# Machine-learning estimates for materials that may not exist

According to ML-r²SCAN+rVV10, R-3m Bi2Se3(0001) on Pnma SrV2O6(001) has an interface dipole of -0.04 eV.